ML-r2SCAN+rVV10 gives amorphous As13Si49Te38 (remark: a learned potential made the glass) a density of 4.06 g/cm³. ML-r2SCAN+rVV10 gives amorphous Zn35.4Ta8.3O56.2 (remark: a learned potential made the glass) a density of 6.41 g/cm³. ML-r2SCAN+rVV10 gives amorphous Bi31.7Si5.4Sn1.5O61.4 (remark: a learned potential made the glass) a density of 7.78 g/cm³. ML-r2SCAN+rVV10 gives amorphous Zr32Hf31Al20Ba17 oxide (remark: a learned potential made the glass) a density of 6.20 g/cm³.